Estimates, from a fitted model

# ML-estimated bulk modulus [GPa]; ML-estimated volume per atom [Å³]; ML-estimated shear modulus μ [GPa]; ML-estimated maximum zone-centre phonon frequency [meV]; ML-estimated formation energy [eV per atom]
Nd2Sc9Si2Rh3O25 = 180, 11.5, 71, 110, -3.3
P2N3 = 134, 9.9, 121, 150, -0.31
Tm2Ru2O7 = 200, 11.7, 85, 89, -2.5
Eu3Sc2O5Fe2As2 = 91, 15.7, 52, 64, -2.5
Mg5N4 = 119, 12.0, 80, 88, -0.8
K2BaS2 [P21/c] = 26.4, 33, 14.1, 26, -1.7
KH2SeRbO3 = 19.9, 17.1, 9.5, 270, -1.3
palladium cobalt tin oxide Pd2CoSn2O7 = 174, 11.7, 65, 87, -1.4
aluminum erbium oxide AlErO3 = 211, 10.1, 123, 90, -3.8
Au0.1Cu0.96Mn0.98As0.96 = 80, 15.5, 33.5, 30, -0.20
Dy3B4Sb3O18 = 161, 11.2, 74, 150, -2.7
B5C4 = 237, 7.8, 179, 170, -0.18
K4Ca4Cl10S [C2/c] = 24.8, 28, 13.5, 36, -2.5
calcium strontium oxide Ca0.95Sr0.05O = 112, 14.1, 77, 49, -3.3
Y0.4Sb1.6Te3 [R-3m] = 39.0, 32, 19.9, 21, -0.38
Cs0.83Fe1.72Te0.05Se1.95 = 22.1, 26, 11.9, 38, -0.74
erbium lithium tungsten oxide ErLiW2O8 = 121, 12.0, 43.8, 120, -2.7
manganese nickel fluoride MnNiF = 107, 12.2, 43.8, 42, -1.4
magnesium scandium iron oxide Mg0.172Sc0.043Fe0.762O = 155, 10.2, 59, 73, -1.9
europium platinum tin boride EuPt3Sn0.016B0.304 = 162, 17.5, 58, 40, -0.8
tantalum niobium phosphide Ta0.92Nb0.08P0.83 = 208, 15.8, 118, 54, -0.9
calcium gold oxide Ca3Au2O6 = 108, 13.5, 49.6, 78, -2.0
hafnium zinc oxide HfZn2O4 = 160, 11.8, 63, 88, -2.7
calcium aluminum niobium oxide CaAlNbO5 = 117, 12.4, 59, 110, -3.2
HoCu0.85Ni0.15As2 = 91, 18.4, 40.2, 29, -0.9
Mg1.8Mn1.2N2 = 114, 11.1, 83, 78, -0.80
PbO1.5744S0.3936 = 33.7, 17.6, 15.6, 110, -1.3
HN3 = 9.3, 10.9, 6.0, 440, 0.43
calcium manganese selenide Ca2Mn3Se8 = 44.0, 23, 20.5, 32, -1.0
tantalum vanadium nitride Ta4VN5 = 340, 10.4, 217, 85, -1.2
V2GaC = 191, 12.0, 116, 84, -0.49
EuAs12Os4 [Im-3] = 139, 18.4, 77, 38, -0.40